Estimates for ideal, clean interfaces

* Nb₂B₃(010) [Cmcm] deposited on Nb(110) [Im3̄m]: surrogate r2SCAN+rVV10 work per unit area to separate the interface into two free surfaces 4.1 J m-2
* LaCd(100) [Pm3̄m] deposited on GaAs(110) [F4̄3m]: surrogate r2SCAN+rVV10 (remark: this method failed a lab check: work of separation) work per unit area to separate the interface into two free surfaces 2.1 J m-2
* CdSnAs₂(100) [I4̄2d] deposited on BaCeO₃(010) [Pnma]: surrogate r2SCAN+rVV10 work per unit area to separate the interface into two free surfaces 0.6 J m-2
* Nb₃Ge(100) [Pm3̄n] deposited on Mo(110) [Im3̄m]: surrogate r2SCAN+rVV10 work per unit area to separate the interface into two free surfaces 4.5 J m-2
* TiB₂(0001) [P6/mmm] deposited on Pd₃S(001) [Cmcm]: surrogate r2SCAN+rVV10 work per unit area to separate the interface into two free surfaces 4.8 J m-2
* Na(110) on a SrHfO₃(001) substrate: surrogate r2SCAN+rVV10 (remark: this method failed a lab check: a work of adhesion's change between two substrates) reversible work per unit area to separate the interface into two free surfaces 0.7 J m-2
* TaS₃(102̄) [P2₁/m] deposited on Ba₂HfS₄(001) [I4/mmm]: surrogate r2SCAN+rVV10 (remark: this method failed a lab check: work of separation) work per unit area to separate the interface into two free surfaces 0.3 J m-2
* TaC(100) [Fm3̄m] deposited on Sr₂NBr(101̄1) [R3̄m]: surrogate r2SCAN+rVV10 (remark: this method failed a lab check: work of separation) work per unit area to separate the interface into two free surfaces 0.6 J m-2
* V₃Sb(110) [Pm3̄n] deposited on YGe(010) [Cmcm]: surrogate r2SCAN+rVV10 work per unit area to separate the interface into two free surfaces 3.3 J m-2
* NbTe₄(100) [P4/mcc] deposited on Ti₄O₅(001) [I4/m]: surrogate r2SCAN+rVV10 work per unit area to separate the interface into two free surfaces 1.1 J m-2
* I4/m Hf5Te4(110) on Pm-3m K3OI(100): surrogate r2SCAN+rVV10 (remark: this method failed a lab check: work of separation) work per unit area to separate the interface into two free surfaces 1.2 J m-2
* Ti₃O(0001) [P3̄1c] deposited on Au(110) [Fm3̄m]: surrogate r2SCAN+rVV10 work per unit area to separate the interface into two free surfaces 4.1 J m-2
* Pd(111) on a B-terminated NbB₂(0001) substrate: surrogate r2SCAN+rVV10 (remark: this method has passed no lab check, and failed one on pairs that react) reversible work per unit area to separate the interface into two free surfaces 4.2 J m-2
* Rh(111) [Fm3̄m] deposited on FePt(001) [P4/mmm]: surrogate r2SCAN+rVV10 work per unit area to separate the interface into two free surfaces 5.1 J m-2
* Be(0001) on a SnO₂(100) substrate: surrogate r2SCAN+rVV10 (remark: this method failed a lab check: a work of adhesion's change between two substrates) reversible work per unit area to separate the interface into two free surfaces 3.1 J m-2
* Sr₃Ti₂O₇(001) [I4/mmm] deposited on InVO₄(011) [Cmcm]: surrogate r2SCAN+rVV10 work per unit area to separate the interface into two free surfaces 0.9 J m-2